These calculated values have been blurred a little, so none is exact.

With approximate r2SCAN (VASP, relaxed), the dopant segregation energy referenced to the bulk for B for Si in the film (site 13, with 5 Ti and 4 Si as neighbours) at a contact of amorphous Ti0.33Si0.67 on Si, sample 4 is about -0.3 eV.
The approximate r2SCAN+rVV10 number for the interfacial work of separation of orthorhombic CsS(011)/trigonal CaMg₂Sb₂(0001) is about 0.25 J m-2.
For an AlZr/a-SiO₂ gate stack (remark: a learned potential made the glass), the unrelaxed W_ad at the approximate r²SCAN level of theory is about 1.3 J m-2.
What does approximate HSE06 give for the charge-state transition level (0/1-) referenced to the VBM of N-site S neighboring Al-site Zn in aluminum nitride (remark: at or just beyond a band edge in HSE06)? 5.42 eV.
With exchange and correlation described by approximate HSE06+SOC, the dopant segregation energy referenced to the bulk for the P dopant occupying void site 2, surrounded by 3 Ti and 5 Si atoms, in the film of amorphous-Ti₀.₅₀Si₀.₅₀-on-Si contact sample 23 is about 0.4 eV.
When Al on Sc's site next to interstitial H in cubic Sc2O3 (Ia-3) (remark: Al_Sc–H_i(-1) is lower with its parts further apart) is treated with approximate HSE06, the metastable charge-state transition level (0/1-) under the CBM is about 3.17 eV.
Based on approximate HSE06, the charge-state transition level (0/1-) under the CBM for B at a substitutional site neighboring S at a substitutional site in carbon (Fd3̄m, no. 227) is estimated at about 1.1 eV.
When C migration by the interstitial mechanism in Sc2O3 (Ia-3, bixbyite, charge +4) is treated with approximate r²SCAN, the migration barrier in all three dimensions is about 1.8 eV.
